Surrogate-model predictions.

[ML-r2SCAN meta-GGA] As4 Cd2 Li4 Se6 Te1 (space group P-1): incompressibility = 25.3 GPa
[ML-r2SCAN meta-GGA] Na4 O11 S11 Sb8 (space group C2): r2SCAN electronic dielectric constant = 5.22
[ML-r2SCAN meta-GGA] Sr3Sc6Mn4Al11 (space group C2221): plasma frequency = 1.85 eV
[ML-r²SCAN+rVV10] La3 Na3 Se10 Te1 Zr1 (space group P-3m1): elastic shear modulus = 18.0 GPa
[ML-r2SCAN meta-GGA] Mn2 V1 W1 (space group P4/mmm), (1 0 0) face: vacuum work function = 3.78 eV
[ML-r2SCAN meta-GGA] Co2 Pd1 Zn9 (space group P4/mmm): estimated energy band gap = 0.00 eV
[ML-r²SCAN+rVV10] As2 S2 Te1 (space group Cmc21): heat of formation = -0.04 eV per atom
[ML-r²SCAN with HSE06 band edges] Mo8P5 on GaSb(001) (remark: this method failed a lab check): n-type barrier height = 0.47 eV
[ML-r²SCAN+rVV10] magnesium (10-10) (P63/mmc) on top of zirconium trisulfide (001) (P21/m) (remark: this method failed a lab check): interface separation energy = 1.31 J/m2
[ML-HSE06 hybrid DFT] Cu1 In2 S4 Sb1 (space group Fmm2), substitutional magnesium on the indium site (remark: further charges may be stable): (0/-) CTL above the VBM = 0.11 eV
[ML-r2SCAN meta-GGA] crystalline SbYC2 on a-ZrO2, with 4.5 interfacial O atoms per nm² (remark: a learned potential made the glass; this method failed a lab check): effective work function of the metal on the dielectric = 3.71 eV
[ML-r²SCAN with HSE06 band edges] interface between Nb3Os and c-BN (110) (remark: this method failed a lab check): n-type barrier height = 2.93 eV
[ML-r2SCAN meta-GGA] As1 Ge1 Rh2 Sr1 (space group I4mm): elastic shear modulus = 48.0 GPa
[ML-r2SCAN meta-GGA] Ga1 Pt2 Zr2 (space group Pmm2), (1 0 0) face: surface energy = 1.79 J/m2
[ML-HSEsol] Cs6 La2 O16 S3 (space group Fddd) (remark: without LO-TO splitting): ω_max(Γ) = 1134 cm^-1
[ML-r2SCAN meta-GGA] Er1 Ge1 Ru5 W1 (space group P1): elastic shear modulus = 87 GPa